ML estimates for known or invented materials (not first-principles results)

NaCaAs3O9 [P-1] by ML-r²SCAN+rVV10 -> bulk modulus 59 GPa